Estimates only: a machine-learned model predicted what each named method would give, and no value below is a calculation or measurement. Some random noise has been added.

ML-estimated DFT-HSE06 puts the binding energy (cost of moving the two defects far apart, all species neutral) for the nearest-neighbour configuration of oxygen at a site normally held by Se and one sulfur atom adsorbed on the sheet in monolayer MoSe₂ at 0.0 eV.
If ML-estimated DFT-r2SCAN is used for an extra vanadium atom between lattice sites at the buried interface of Pd-covered Si(110) (remark: an idealized interface), the resulting dopant segregation energy is -2.1 eV.
System: the Al(111)/B-terminated HfB₂(0001) (aluminium diboride structure) boundary decorated with fluorine at a dose of 6.7e14 cm^-2 (remark: not checked against measurements); functional: ML-estimated DFT-r2SCAN; relaxed work of separation (cost per unit area of detaching the film, with the impurity on the more favourable face): 2.2 J m⁻².
Density functional theory with ML-estimated r2SCAN+rVV10 puts the separation energy per unit area (after relaxation, impurity kept on the side that minimizes the energy) for the Ba(110)/Y-terminated YB₂(112̄1) (aluminium diboride structure) interface with 5.4 hydrogen atoms per square nanometre (remark: this method has passed no lab check, and failed one on pairs that react) at 1.3 J m⁻².
Modelling the Ir(111)/ZnO(101̄0) (wurtzite structure) stack with 11.9 atoms/nm² of chromium between the layers (remark: this method failed a lab check: a work of adhesion's change between two substrates) with ML-estimated r2SCAN+rVV10, one finds that the film-substrate work of separation (including relaxation, with the impurity remaining on the surface where it is more stable) is 2.9 J m⁻².
For the impurity-modified work of separation for Na(110) on BaO(001) (rock salt structure) with fluorine impurities at 5.7e14 cm⁻² between them (remark: not checked against measurements), the ML-estimated DFT-r2SCAN value is 0.6 J m⁻².
Within ML-estimated DFT-HSE06, the binding energy (neutral pair from neutral constituents, energy released on pairing) for H on O's site next to P on O's site in theta-Al2O3 (C2/m) comes to 0.80 eV.
ML-estimated r2SCAN+rVV10 puts the relaxed work of separation for the Cu(111)/Li₂SiO₃(100) (lithium metasilicate structure) junction incorporating 5.4 oxygen atoms per square nanometre (remark: this method failed a lab check: a work of adhesion's change between two substrates) at 0.6 J m⁻².
For substitutional arsenic at the boundary between Ge(111) and a film of NiGe (remark: an idealized interface), we find the ML-estimated DFT-r2SCAN energy of segregation (dopant at the optimal interface site minus dopant in the semiconductor) to be about -0.9 eV.
Turning to the Sb(0001)/S-terminated Ti₂SC(0001) (211 MAX structure) stack with a sheet density of 9.4e14 hydrogen atoms per cm² between the layers (remark: not checked against measurements), the ML-estimated DFT-r2SCAN relaxed separation work (lower of the values for leaving the impurity on the film or on the substrate) amounts to 0.01 J m⁻².
The interface segregation energy obtained with ML-estimated DFT-r2SCAN for the platinum interstitial at the interface of SiGe(110) with an overlayer of ScGa (remark: an idealized interface) is -2.3 eV.
For the molybdenum interstitial held at the Se3V complex in α-Ge, ML-estimated DFT-HSE06 gives the neutral-interstitial binding energy as 1.8 eV.
